Task: estimate the ML-HSEsol result for Sr₃₀OTe₂₃S₆ [P1, #1].
Answer: estimated E_gap 2.35 eV

Q: What does ML-hybrid DFT (HSE06) give for RhAgCoTa₁₁O₆ [P3, #143]?
A: The estimated E_gap is 0.00 eV.

Q: What does ML-GW (G₀W₀@r2SCAN) give for TaYCu₆Se₈ [F4̄3m, #216]?
A: The estimated E_gap is 0.88 eV.

Task: estimate the ML-hybrid DFT (HSE06) result for CuFrF₄ [P4/mbm, #127].
Answer: estimated E_gap 3.53 eV